Neural-network predictions for materials that may not exist (not calculations):

Formula  Space group  System  Method  Heat of solution from its element [eV]
hexagonal Ga  P6_3/mmc  La as a dilute alloying solute  ML-DFT-r2SCAN  -0.63